Surrogate-model predictions

rutile GeO2 (space group P4_2/mnm, no. 136), complex of I replacing O and a Fe interstitial defect | ML-estimated DFT-HSE06 (remark: shallow levels aren't counted) | (4+/3+) transition level above the valence band 0.3 eV
zircon-type HfSiO4, complex of Al replacing Hf and Zr replacing Si | ML-DFT-HSE06 (remark: shallow levels aren't counted) | (2−/3−) triple acceptor level above the valence band 7.04 eV
α-Al2O3, complex of Na replacing Al and Zn replacing Al | surrogate DFT-HSE06 (remark: shallow levels aren't counted) | (0/1−) acceptor level above the valence band 1.19 eV
hexagonal La2O3 (space group P-3m1), I on O's site next to Ti on La's site | surrogate DFT-HSE06 (remark: shallow levels aren't counted) | (0/2−) transition level above the valence band 4.81 eV
ZnO, complex of Cd replacing Zn and Na replacing Zn | ML-DFT-HSE06 (remark: shallow levels aren't counted) | (0/1−) acceptor level above the valence band 0.88 eV
GaN, complex of C replacing N and the N self-interstitial | ML-estimated DFT-HSE06 (remark: shallow levels aren't counted) | (0/1−) acceptor level above the valence band 2.98 eV
h-BN (space group P63/mmc), Si on N's site next to interstitial Mn | estimated DFT-HSE06 (remark: shallow levels aren't counted) | (0/1−) acceptor level above the valence band 5.37 eV
sinoite (Si2N2O), complex of Be replacing Si and an O-on-N antisite defect | surrogate DFT-HSE06 (remark: shallow levels aren't counted) | (1+/0) donor level above the valence band 0.2 eV
ordered Hf0.5Zr0.5O2 (space group Pc, no. 7), complex of Al replacing Zr and a Mn interstitial defect, ordered alloy | ML-estimated DFT-HSE06 (remark: shallow levels aren't counted) | (4+/3+) transition level above the valence band 0.91 eV
zinc-blende SiC, complex of Al replacing Si and In replacing C | ML-estimated DFT-HSE06 (remark: shallow levels aren't counted) | (1+/0) donor level above the valence band 0.92 eV
rutile (TiO2), complex of La replacing Ti and Lu replacing Ti | ML-estimated DFT-HSE06 (remark: shallow levels aren't counted) | (0/2−) transition level above the valence band 0.61 eV
Si, complex of a Co interstitial defect and the Si self-interstitial | estimated DFT-HSE06 (remark: shallow levels aren't counted) | (1+/0) donor level above the valence band 0.56 eV
cubic Sc2O3 (space group Ia-3), Se on O's site next to interstitial Fe | estimated DFT-HSE06 (remark: shallow levels aren't counted) | (1−/2−) double acceptor level above the valence band 5.56 eV
α-quartz SiO2 (space group P3_221, no. 154), complex of Be replacing Si and F replacing O | surrogate DFT-HSE06 (remark: shallow levels aren't counted) | (0/1−) acceptor level above the valence band 1.52 eV
MgO, complex of C replacing O and a Be interstitial defect | ML-DFT-HSE06 (remark: shallow levels aren't counted) | (6+/4+) transition level above the valence band 0.94 eV
monoclinic HfO2, complex of In replacing Hf and Y replacing Hf | estimated DFT-HSE06 (remark: shallow levels aren't counted) | (0/2−) transition level above the valence band 1.13 eV